Task: estimate the ML model of a learned potential result for amorphous As42Si19Ge6Se33.
Answer: dens. 3.85 g/cm³

Q: What does an ML model of a learned potential give for amorphous Ge30Sb17S20Se33?
A: The dens. is 4.42 g/cm³.

Q: What does an ML model of a learned potential give for a-Si0.47Y0.26Sr0.22Ti0.05O1.65?
A: The dens. is 3.67 g/cm³.

Task: estimate the ML model of a learned potential result for amorphous Sb19Si12Se69.
Answer: dens. 4.35 g/cm³

Task: estimate the ML model of a learned potential result for a-Ga0.13As0.24Se0.63.
Answer: dens. 4.39 g/cm³

Q: What does an ML model of a learned potential give for a-As0.2Te0.66Se0.14?
A: The dens. is 5.42 g/cm³.

Task: estimate the ML model of a learned potential result for a-Si0.56Mg0.36Al0.08O1.6.
Answer: dens. 2.51 g/cm³

Q: What does an ML model of a learned potential give for amorphous As59Sc24Al17 oxynitride with 38% N?
A: The dens. is 4.05 g/cm³.

Task: estimate the ML model of a learned potential result for a-Ga0.25As0.3Te0.13Se0.32.
Answer: dens. 4.74 g/cm³

Task: estimate the ML model of a learned potential result for amorphous silicon strontium oxynitride (Sr/(Si+Sr) = 0.49, N/(N+O) = 0.37).
Answer: dens. 3.73 g/cm³

Q: What does an ML model of a learned potential give for amorphous silicon lanthanum aluminum oxynitride (La/(Si+La+Al) = 0.27, Al/(Si+La+Al) = 0.25, N/(N+O) = 0.2)?
A: The dens. is 3.89 g/cm³.

Task: estimate the ML model of a learned potential result for amorphous silicon aluminum oxynitride (Al/(Si+Al) = 0.4, N/(N+O) = 0.27).
Answer: dens. 2.69 g/cm³

Q: What does an ML model of a learned potential give for a-Al0.59Si0.35Sr0.06O1.645?
A: The dens. is 2.73 g/cm³.

Task: estimate the ML model of a learned potential result for amorphous As15Ge8S77.
Answer: dens. 2.44 g/cm³

Task: estimate the ML model of a learned potential result for amorphous aluminum silicon scandium oxynitride (Si/(Al+Si+Sc) = 0.43, Sc/(Al+Si+Sc) = 0.12, N/(N+O) = 0.29).
Answer: dens. 2.91 g/cm³

Task: estimate the ML model of a learned potential result for a-Ge0.18Sb0.05Se0.12S0.65.
Answer: dens. 2.78 g/cm³

Task: estimate the ML model of a learned potential result for Al$_{0.64}$Si$_{0.23}$Ta$_{0.13}$O$_{1.74}$ glass.
Answer: dens. 3.51 g/cm³

Task: estimate the ML model of a learned potential result for a-Si0.51Y0.49O1.755.
Answer: dens. 3.81 g/cm³

Q: What does an ML model of a learned potential give for a-As0.49Te0.14Se0.37?
A: The dens. is 4.55 g/cm³.

Task: estimate the ML model of a learned potential result for a-Ga0.05Ge0.17Si0.12Te0.11Se0.55.
Answer: dens. 4.02 g/cm³

Task: estimate the ML model of a learned potential result for a-Si0.83Sr0.17O1.83.
Answer: dens. 2.61 g/cm³

Q: What does an ML model of a learned potential give for a-Si0.75Sc0.17Mg0.08O1.835?
A: The dens. is 2.43 g/cm³.

Q: What does an ML model of a learned potential give for a-Ge0.13Sb0.1Te0.07Se0.7?
A: The dens. is 4.48 g/cm³.

Q: What does an ML model of a learned potential give for a-Al0.58Y0.23Si0.12Ti0.07O1.595?
A: The dens. is 3.49 g/cm³.